Neither calculated nor measured, every value below is a machine-learned model's estimate of what the named method would find. Some random noise has been added.

ML-hybrid DFT (HSE06) | an Ag–Nb defect pair (Ag_i–Nb_i) in Si-I | binding energy of the complex for neutral pair from neutral constituents (> 0 is attractive) | about 0.92 eV
The binding energy (positive if they attract) (between neutral defects) for cadmium replacing germanium complexed with aluminum replacing germanium (Cd_{Ge}–Al_{Ge}) in zinc-blende Si0.5Ge0.5 (alloy with ordered site occupancy), according to ML-hybrid DFT (HSE06), is 0.61 eV.
Result for the magnesium–chromium complex (Mg_Si–Cr_i) in diamond cubic Si, ML-hybrid DFT (HSE06) level, binding energy (positive if they attract) (between neutral defects): about 2.17 eV.
According to ML-hybrid DFT (HSE06), the binding energy (positive if they attract) (between neutral defects) for the (Co(Ge)–Ga(Ge)) defect complex in Ge equals 0.0 eV.
ML-hybrid DFT (HSE06) predicts the interstitial binding energy (relative to the existing neutral cluster and a distant neutral interstitial, positive if bound) for an interstitial Li atom added to the dopant-decorated vacancy Ge2V in Si-I to be about 1.39 eV.
Within the ML-hybrid DFT (HSE06) approximation, the binding energy Eb (positive = bound) for neutral pair from neutral constituents for the C–Mo complex (C_i–Mo_i) in Ge takes the value about 2.4 eV.
Applied to Zr on Si's site next to interstitial S in diamond cubic Si (Fd-3m), ML-hybrid DFT (HSE06) gives the association energy (positive = bound) for neutral pair from neutral constituents as 2.36 eV.
For a system consisting of a single As4V defect in diamond-cubic Ge (#227) with a single Fe interstitial attached (remark: all defects neutral), the ML-hybrid DFT (HSE06) interstitial trapping energy is 2.8 eV.
Within ML-hybrid DFT (HSE06), the total neutral-cluster binding energy for the vacancy-centred AlP3V cluster in diamond cubic Si (Fd-3m) comes to 6.1 eV.
Modelling a vacant site bordered by three Mg in substitutional positions in Si-I after capturing an interstitial F atom (remark: all defects neutral) with ML-hybrid DFT (HSE06), one finds that the incremental interstitial binding energy is 3.49 eV.
